# Machine-learning estimates for possibly hypothetical materials (not calculations)

According to ML-r²SCAN, Os3Sb/amorphous zirconia (remark: a learned potential made the glass) has a work of separation with slabs frozen at the interface geometry of 0.33 J m⁻².

According to ML-r²SCAN, crystalline Mo3Ni/amorphous alumina (remark: a learned potential made the glass) has a work of separation with slabs frozen at the interface geometry of 2.25 J m⁻².

At the ML-r²SCAN level, AlW/amorphous silica (remark: a learned potential made the glass) shows a work of separation with slabs frozen at the interface geometry of 0.78 J m⁻².

At the ML-r²SCAN level, Nb3Ir/amorphous hafnium silicate (remark: a learned potential made the glass) shows a work of separation with slabs frozen at the interface geometry of 2.06 J m⁻².